# Properties predicted by machine learning for materials that may not exist

ML-r2SCAN with HSE06's shift predicts that Sc₀.₅₈Ba₀.₄₂O₁.₂₉ glass (remark: a learned potential made the glass; this method failed a lab check) has an estimated Tauc gap of 4.85 eV.

ML-r2SCAN with HSE06's shift gives As₁₇Sb₅₅Si₂₈ glass (remark: a learned potential made the glass; this method failed a lab check) an estimated Tauc gap of 0.34 eV.

ML-r2SCAN with HSE06's shift predicts that amorphous Si62B31Al7 oxynitride with 8% N (remark: a learned potential made the glass; this method failed a lab check) has an estimated Tauc gap of 6.64 eV.

ML-r2SCAN with HSE06's shift gives Al₀.₈₉Ta₀.₁₁O₁.₆₁ glass (remark: a learned potential made the glass; this method failed a lab check) an estimated Tauc gap of 5.27 eV.